Properties predicted by machine learning for materials that may not exist (not simulated directly)

[ML-r2SCAN meta-GGA] AgSi2 [No. 140]: bulk resistivity at room temperature = 14.3 μΩ-cm
[ML-r2SCAN meta-GGA] Ge2Li3Sn [No. 1]: bulk resistivity at room temperature = 61 μΩ-cm